amorphous Ta70N25Nb5 oxide was studied in ML-r2SCAN meta-GGA (remark: a learned potential made the glass), where its static relative permittivity equals 19.
Within ML-r2SCAN with HSE06 band edges, iron at the nitrogen position in BaHfN2 (space group I41/amd, #141) (remark: further charges may be stable) is found to have an acceptor ionization energy (0/−) of 1.5 eV.
Within ML-r2SCAN+rVV10, Si0.5B0.34Y0.1Zr0.06OxNy glass (N/(N+O) = 0.3) (remark: a learned potential made the glass) is found to have a mass density (ρ) of 2.9 g cm⁻³.
Within ML-HSE06 hybrid DFT, K4AgH3Cl7 (space group Cc) is found to have a predicted bandgap of 1.7 eV.
Within ML-r2SCAN meta-GGA, La in dilute solid solution in Pt is found to have a ΔH_sol (elemental solute reference) of -2.5 eV.
Within ML-HSE06 hybrid DFT, Mg on Sn's site in SnSeS (space group P3m1) (remark: further charges may be stable) is found to have an acceptor ionization energy (0/−) of 0.8 eV.
Within ML-r2SCAN+rVV10, BS2F3 (space group C2/c, #15) is found to have a ΔH_f of -1.9 eV per atom.